Surrogate-model predictions

3C-SiC, fluorine interstitial migration, q=+1 | ML-predicted r2SCAN | migration barrier 2.31 eV
polar orthorhombic HfO2, vanadium interstitial migration, q=+3 | estimated r2SCAN | migration barrier 2.55 eV
α-quartz GeO2, palladium interstitial migration, q=+1 | estimated HSE06 | migration barrier 0.44 eV
monoclinic ZrO2, rhenium interstitial migration, q=+2 | estimated r2SCAN | migration barrier 3.02 eV